Surrogate-model predictions for materials that may not exist:

Formula  Symmetry  Case  Functional  Result
CaMoO$_{6}$Sr$_{2}$  Fm$\bar{3}$m, #225  300 K  ML-DFT (r2SCAN)  lattice thermal conductivity κ$_{l}$ in the absence of isotopic disorder 1.93 W/m·K
Br$_{4}$NiZn  Cmmm, #65  300 K  ML-r2SCAN+U  lattice thermal conductivity κ$_{l}$ in the absence of isotopic disorder 2.56 W/m·K
NaNd2NbO6  C2/m  at 300 K  ML-DFT (r2SCAN)  lattice thermal conductivity κ$_{l}$ in the absence of isotopic disorder 4.2 W/m·K
AsCdHO$_{3}$  R$\bar{3}$, #148  300 K  ML-DFT (r2SCAN)  lattice thermal conductivity κ$_{l}$ in the absence of isotopic disorder 2.06 W/m·K
Mg3Ge2O7  Cmc21  at 300 K  ML-DFT (r2SCAN)  lattice thermal conductivity κ$_{l}$ in the absence of isotopic disorder 7.1 W/m·K
Al2TeSe2  I41md  -  ML-DFT (r2SCAN)  mean κ$_{lat}$ at 300 K with no phonon–isotope scattering (r2SCAN phonon BTE) 3.8 W/m·K
BaSrScTaO6  P21/m  temperature: 300  ML-DFT (r2SCAN)  mean κ$_{lat}$ at 300 K with no phonon–isotope scattering (r2SCAN phonon BTE) 2.83 W/m·K
CuRbS$_{4}$Sm$_{2}$  Cmcm, #63  300 K  ML-DFT (r2SCAN)  lattice thermal conductivity κ$_{l}$ in the absence of isotopic disorder 2.64 W/m·K
Ca$_{2}$Se$_{3}$TeZn$_{2}$  C2, #5  -  ML-r2SCAN+rVV10  mean κ$_{lat}$ at 300 K with no phonon–isotope scattering (r2SCAN phonon BTE) 1.52 W/m·K
H$_{6}$LiMgRh  F$\bar{4}$3m, #216  300 K  ML-r2SCAN+rVV10  lattice thermal conductivity κ$_{l}$ in the absence of isotopic disorder 4.4 W/m·K
ZrSnSe3S  Cmc21  at 300 K  ML-r2SCAN+rVV10  lattice thermal conductivity κ$_{l}$ in the absence of isotopic disorder 4.4 W/m·K
Cd$_{3}$OTe$_{2}$  Imm2, #44  temperature: 300  ML-r2SCAN+rVV10  mean κ$_{lat}$ at 300 K with no phonon–isotope scattering (r2SCAN phonon BTE) 1.96 W/m·K
AgSiTe$_{7}$Y$_{3}$  P6$_{3}$, #173  300 K  ML-DFT (r2SCAN)  lattice thermal conductivity κ$_{l}$ in the absence of isotopic disorder 0.77 W/m·K
Na$_{2}$O$_{6}$RuTa  P2$_{1}$/c, #14  300 K  ML-DFT (r2SCAN)  lattice thermal conductivity κ$_{l}$ in the absence of isotopic disorder 5.5 W/m·K
Sr3BaO4  Imm2  -  ML-DFT (r2SCAN)  mean κ$_{lat}$ at 300 K with no phonon–isotope scattering (r2SCAN phonon BTE) 7.5 W/m·K
BS$_{3}$Tl  Cc, #9  -  ML-r2SCAN+rVV10  mean κ$_{lat}$ at 300 K with no phonon–isotope scattering (r2SCAN phonon BTE) 0.63 W/m·K
F$_{6}$NiRb  R$\bar{3}$, #148  300 K  ML-r2SCAN+U  lattice thermal conductivity κ$_{l}$ in the absence of isotopic disorder 1.32 W/m·K
Ge$_{2}$MgO$_{6}$V  P2$_{1}$/c, #14  300 K  ML-r2SCAN+U  lattice thermal conductivity κ$_{l}$ in the absence of isotopic disorder 8.5 W/m·K
GeTe  Cmc21  -  ML-r2SCAN+D4  mean κ$_{lat}$ at 300 K with no phonon–isotope scattering (r2SCAN phonon BTE) 4.3 W/m·K
ordered Cd$_{0.75}$Zn$_{0.25}$Se  I$\bar{4}$2m, #121  -  ML-r2SCAN+rVV10  mean κ$_{lat}$ at 300 K with no phonon–isotope scattering (r2SCAN phonon BTE) 4.9 W/m·K
KLaSeTe  C2, #5  temperature: 300  ML-r2SCAN+rVV10  mean κ$_{lat}$ at 300 K with no phonon–isotope scattering (r2SCAN phonon BTE) 2.17 W/m·K
O$_{12}$Sm$_{6}$W  R$\bar{3}$, #148  300 K  ML-DFT (r2SCAN)  lattice thermal conductivity κ$_{l}$ in the absence of isotopic disorder 4.2 W/m·K
O$_{6}$SbScTi  P312, #149  300 K  ML-DFT (r2SCAN)  lattice thermal conductivity κ$_{l}$ in the absence of isotopic disorder 8.7 W/m·K
ordered SnSe$_{0.2}$S$_{0.8}$  Cmc2$_{1}$, #36  -  ML-DFT (r2SCAN)  mean κ$_{lat}$ at 300 K with no phonon–isotope scattering (r2SCAN phonon BTE) 1.49 W/m·K